Surrogate-model predictions for known or invented materials (not first-principles results):

We ran ML-r²SCAN+rVV10 and r²SCAN on Li3TaAsSe3 (#215) and found that its absolute value of the hydrostatic piezoelectric charge coefficient is 0.00 pC/N.

When LaGaGe2O7 (#5) is calculated with ML-r²SCAN, the absolute value of the hydrostatic piezoelectric charge coefficient is 2.28 pC/N.

When MgVP2O7 (#1) is calculated with ML-PBEsol+U, the absolute value of the hydrostatic piezoelectric charge coefficient is 2.34 pC/N.

We ran ML-r²SCAN+rVV10 and r²SCAN on C24H20BRb (#121) and found that its absolute value of the hydrostatic piezoelectric charge coefficient is 0.00 pC/N.

When Ba2HfSnO6 (#99) is calculated with ML-r²SCAN, the absolute value of the hydrostatic piezoelectric charge coefficient is 2.26 pC/N.

We ran ML-r²SCAN+U and HSE06 on Ba3Sb4O6F6 (#146) and found that its absolute value of the hydrostatic piezoelectric charge coefficient is 1.88 pC/N.

When Mg2SeS (#115) is calculated with ML-r²SCAN+rVV10 and r²SCAN, the absolute value of the hydrostatic piezoelectric charge coefficient is 0.00 pC/N.

We ran ML-r²SCAN on Hg(SH)F (#19) and found that its absolute value of the hydrostatic piezoelectric charge coefficient is 0.30 pC/N.

When Zn3Be6SeS8 (Imm2) is calculated with ML-r²SCAN+rVV10 and r²SCAN, the absolute value of the hydrostatic piezoelectric charge coefficient is 0.09 pC/N.

When Cd(IO3)2 (#4) is calculated with ML-r²SCAN+rVV10 and r²SCAN, the absolute value of the hydrostatic piezoelectric charge coefficient is 34.65 pC/N.

We ran ML-r²SCAN and HSE06 on La13Bi3O24 (#5) and found that its absolute value of the hydrostatic piezoelectric charge coefficient is 2.50 pC/N.

When Li2Ga2Te3S (#5) is calculated with ML-r²SCAN+rVV10 and r²SCAN, the absolute value of the hydrostatic piezoelectric charge coefficient is 0.73 pC/N.